Estimated by a model fitted to DFT

Formula & Symmetry & System & Method & Remark & Result \\
\hline
cubic boron nitride & F-43m, cubic & (Nb_B + Br_N) complex & ML-hybrid DFT (HSE06) & - & binding energy (Br_N^{0} + Nb_B^{0} → (Br_N–Nb_B)^{0}, isolated defects minus complex) 2.92 eV \\
hexagonal gallium nitride & P6_3mc, hexagonal & P–vacancy pair moving on the Ga sublattice, wurtzite, q = -1 & ML-hybrid DFT (HSE06) & - & migration barrier 3.63 eV \\
hexagonal silicon carbide & P6_3mc, hexagonal & Zr diffusing interstitially, 4H, q = +1 & ML-estimated DFT (r2SCAN) & - & migration barrier 2.35 eV \\
tetragonal hafnium silicate & I4_1/amd, tetragonal & Ag diffusing interstitially, zircon-type, q = -1 & ML-DFT (r2SCAN) & - & migration barrier 0.22 eV \\
monoclinic HfO2 & P21/c & Ba on Hf's site next to P on Hf's site & ML-estimated hybrid DFT (HSE06) & - & binding energy (Ba_Hf^{+} + P_Hf^{+} → (Ba_Hf–P_Hf)^{2+}, isolated defects minus complex) 1.38 eV \\
cubic indium phosphide & F-43m, cubic & W diffusing interstitially, zinc-blende, q = 0 & ML-DFT (r2SCAN) & - & migration barrier 1.11 eV \\
low quartz (silica) & - & (Hf_Si + As_Si) complex & ML-estimated hybrid DFT (HSE06) & - & binding energy (As_Si^{+} + Hf_Si^{0} → (As_Si–Hf_Si)^{+}, isolated defects minus complex) 0.26 eV \\
beta-silicon nitride & - & (Zr_Si + Ta_Si) complex & ML-predicted hybrid DFT (HSE06) & - & binding energy (Ta_Si^{+} + Zr_Si^{0} → (Ta_Si–Zr_Si)^{+}, isolated defects minus complex) 0.17 eV \\
monoclinic IGZO & P2/m, monoclinic & (W_In + Ag_In) complex, ordered mixed crystal & ML-predicted hybrid DFT (HSE06) & shallow levels aren't counted & trap level Et − Ev (2+/+) 0.49 eV \\
alpha-quartz GeO2 & P3121 & Si on Ge's site next to Ti on Ge's site & ML-hybrid DFT (HSE06) & - & binding energy (Fermi level at the host's own trapped hole's level, isolated defects minus complex) 0.18 eV \\
tetragonal zirconium dioxide & P4_2/nmc, tetragonal & As diffusing interstitially, tetragonal, q = -1 & ML-predicted DFT (r2SCAN) & - & migration barrier 0.9 eV \\
monoclinic gallium(III) oxide & - & (Mo_Ga + Fe_Ga) complex & estimated hybrid DFT (HSE06) & - & binding energy (Fe_Ga^{0} + Mo_Ga^{2+} → (Fe_Ga–Mo_Ga)^{2+}, isolated defects minus complex) 0.09 eV \\
zinc-blende SiGe & F-43m & interstitial Na next to interstitial O, an ordered alloy & ML-hybrid DFT (HSE06) & - & binding energy (neutral pair from neutral constituents, isolated defects minus complex) 0.33 eV \\
corundum (aluminum oxide) & - & (Co_i + C_O) complex & surrogate hybrid DFT (HSE06) & shallow levels aren't counted & trap level Et − Ev (8+/6+) 0.63 eV \\
SnO2 & P42/mnm & Lu migration by the interstitial mechanism, rutile, charge +3 & ML-DFT (r2SCAN) & - & migration barrier 1.57 eV \\
ceria (cerium dioxide) & Fm-3m, cubic & (K_i + K_Ce) complex & ML-predicted hybrid DFT (HSE06) & shallow levels aren't counted & trap level Et − Ev (0/2-) 1.13 eV \\
wurtzite AlN & P63mc & In on Al's site next to P on Al's site & estimated hybrid DFT (HSE06) & - & binding energy (In_Al^{0} + P_Al^{2+} → (In_Al–P_Al)^{2+}, isolated defects minus complex) 0.08 eV \\
zinc-blende GaAs & F-43m & interstitial Cl next to interstitial vanadium (V, which isn't a vacancy) & ML-predicted hybrid DFT (HSE06) & shallow levels aren't counted & trap depth Ec − Et (+/0) 0.68 eV \\
diamond cubic Si & Fd-3m & interstitial C next to interstitial Li & ML-hybrid DFT (HSE06) & shallow levels aren't counted & trap level Et − Ev (+/0) 0.52 eV \\
α-calcium fluoride & - & (C_F + Al_Ca) complex & ML-estimated hybrid DFT (HSE06) & shallow levels aren't counted & trap level Et − Ev (2+/+) 4.33 eV \\
cubic gallium phosphide & F-43m, cubic & Li–vacancy pair moving on the Ga sublattice, zinc-blende, q = -5 & ML-estimated DFT (r2SCAN) & - & migration barrier 1.86 eV \\
Y3Al5O12 & Ia-3d & C migration by the interstitial mechanism, garnet, charge +4 & estimated DFT (r2SCAN) & - & migration barrier 1.46 eV \\